Output of a DFT surrogate for known or invented materials (not first-principles results)

ML-r2SCAN meta-GGA gives Ti3Zn4Al5 [Pmmm] a spin-orbit-corrected cohesive energy E_coh of 3.51 eV/atom.
ML-r2SCAN meta-GGA gives Cs2RuO3 [P63/m] a spin-orbit-corrected cohesive energy E_coh of 4.06 eV/atom.
ML-r2SCAN meta-GGA gives KSrRhH6 [F-43m] a spin-orbit-corrected cohesive energy E_coh of 3.03 eV/atom.
ML-r2SCAN meta-GGA gives RhIr2Sn3 [Pnma] a spin-orbit-corrected cohesive energy E_coh of 4.82 eV/atom.
ML-r2SCAN meta-GGA predicts that KAgPbC2O6 [Imm2] has a spin-orbit-corrected cohesive energy E_coh of 4.82 eV/atom.
ML-r2SCAN meta-GGA gives La12Au6N [R-3] a spin-orbit-corrected cohesive energy E_coh of 4.57 eV/atom.
ML-r²SCAN+rVV10 predicts that Ba3Y24Ge9Te12Au4 [R-3m] has a spin-orbit-corrected cohesive energy E_coh of 4.96 eV/atom.
ML-r2SCAN meta-GGA gives LaAgAuAl2 [I-4m2] a spin-orbit-corrected cohesive energy E_coh of 4.09 eV/atom.
ML-r2SCAN meta-GGA gives IrSe2F [C2/m] a spin-orbit-corrected cohesive energy E_coh of 3.87 eV/atom.
ML-r2SCAN meta-GGA predicts that VTa3C4 [Pm-3m] has a spin-orbit-corrected cohesive energy E_coh of 7.65 eV/atom.
ML-r²SCAN+rVV10 gives TlSbHg2Br8 [P-1] a spin-orbit-corrected cohesive energy E_coh of 2.02 eV/atom.
ML-r2SCAN meta-GGA predicts that Sc4NiIr2 [R-3m] has a spin-orbit-corrected cohesive energy E_coh of 5.61 eV/atom.
ML-r2SCAN meta-GGA predicts that BaAgZn2 [R-3m] has a spin-orbit-corrected cohesive energy E_coh of 2.20 eV/atom.
ML-r2SCAN meta-GGA predicts that In3ZnSb8 [Pbcm] has a spin-orbit-corrected cohesive energy E_coh of 2.41 eV/atom.
ML-r2SCAN meta-GGA gives YPdRhGa [F-43m] a spin-orbit-corrected cohesive energy E_coh of 4.90 eV/atom.
ML-r2SCAN meta-GGA gives V4FeGa5 [P4/mmm] a spin-orbit-corrected cohesive energy E_coh of 3.94 eV/atom.